A fitted model's guesses for real and hypothetical materials (not simulated directly)

Calculations on TaLuO4 (I41md) with ML-r2SCAN meta-GGA yield an electron density-of-states effective mass of 2.8 m_0. Calculations on YLa3Se6 (P21/c) with ML-r²SCAN+rVV10 yield an electron density-of-states effective mass of 1.75 m_0. Calculations on Ca5P3H (P63/mcm) with ML-r2SCAN meta-GGA yield an electron density-of-states effective mass of 3.1 m_0. With ML-r²SCAN+rVV10, we obtain for K2Cs4Te3P3Se6 (P-1) an electron density-of-states effective mass of 1.66 m_0. Calculations on Cs2RbNaF4 (P2/m) with ML-r2SCAN meta-GGA yield an electron density-of-states effective mass of 0.49 m_0. With ML-r²SCAN+rVV10, we obtain for C12H11ClN4O (P-1) an electron density-of-states effective mass of 7.2 m_0. With ML-r²SCAN+rVV10, we obtain for Rb2ThI5Br (I4mm) an electron density-of-states effective mass of 6.2 m_0. With ML-r2SCAN meta-GGA, we obtain for BiSbS4 (C2/c) an electron density-of-states effective mass of 1.10 m_0.